Properties predicted by machine learning for materials that may not exist (not calculations).

* C8H18Cl3O5Pr in No. 2, (1 0 0) facet: ML-r2SCAN E − E_VBM of occupied surface states 0.210 eV
* Ba7Zr7Zn3CO26 in No. 19, (0 1 0) facet: ML-r2SCAN E − E_VBM of occupied surface states 0.308 eV
* LiSrBO3 in No. 14, (0 1 0) facet: ML-r2SCAN E − E_VBM of occupied surface states 0.514 eV
* aluminium titanate in No. 63, (0 1 0) facet: ML-r2SCAN E − E_VBM of occupied surface states 0.300 eV
* AgLa3O5 in No. 33, (1 0 0) facet: ML-r2SCAN E − E_VBM of occupied surface states 0.201 eV
* Y2TeO6 in No. 19, (0 1 1) facet: ML-r2SCAN E − E_VBM of occupied surface states 0.82 eV
* Ba9Sr6Sc20O45 in No. 2, (0 1 -1) facet: ML-r2SCAN E − E_VBM of occupied surface states 0.307 eV
* LaNaW2O8 in No. 12, (0 1 0) facet: ML-r2SCAN E − E_VBM of occupied surface states 0.232 eV
* holmium orthoferrite perovskite, (1 0 1) facet: ML-r2SCAN+U E − E_VBM of occupied surface states 0.471 eV
* BaSi6N8 in No. 44, (1 2 1) facet: ML-r2SCAN E − E_VBM of occupied surface states 0.279 eV
* Sr3Gd2VW4S15O6 in P-1, (001) surface: ML-r2SCAN E − E_VBM of occupied surface states 0.182 eV
* GaFeO3 in No. 148, (0001) facet: ML-r2SCAN E − E_VBM of occupied surface states 0.256 eV
* AlMoF6 in No. 148, (01-12) facet: ML-r2SCAN+U E − E_VBM of occupied surface states 0.77 eV
* Mg(ClF4)F in No. 15, (0 1 0) facet: ML-r2SCAN E − E_VBM of occupied surface states 0.389 eV
* barium tetragermanate in No. 150, (10-10) facet: ML-r2SCAN E − E_VBM of occupied surface states 1.17 eV
* AlGe2N3 in No. 9, (0 1 0) facet: ML-r2SCAN E − E_VBM of occupied surface states 0.196 eV